Machine-learning estimates, not calculations

crystal & functional & remark & work of separation [J/m²] \\
\hline
monoclinic tantalum diarsenide (20$\bar{1}$)/cementite-type Cr$_{3}$C(001) & ML-predicted r2SCAN+rVV10 & - & 4.08 \\
fcc gold(111)/orthorhombic strontium carbonate (101) & ML-predicted r2SCAN+rVV10 & this method failed a lab check: work of separation & 0.49 \\
CsCl-type NdCd(111)/orthorhombic dimolybdenum carbide (010) & ML-predicted r2SCAN+rVV10 & - & 3.49 \\
hexagonal nickel antimonide (10$\bar{1}$0)/hexagonal Pt$_{2}$B(10$\bar{1}$0) & ML-predicted r2SCAN+rVV10 & - & 1.9 \\
cubic strontium oxide (100)/cubic copper(I) chloride (100) & ML-predicted r2SCAN+rVV10 & - & 0.95 \\
bcc tungsten(110)/fluorite-type PtIn$_{2}$(111) & ML-predicted r2SCAN+rVV10 & - & 2.7 \\
niobium(110) on a tantalum disilicide (10$\bar{1}$1) substrate & ML-predicted r2SCAN+rVV10 & this method has passed no lab check, and failed one on pairs that react & 4.01 \\
rock-salt holmium monosulfide (100)/kagome CoSn(0001) & ML-predicted r2SCAN+rVV10 & - & 2 \\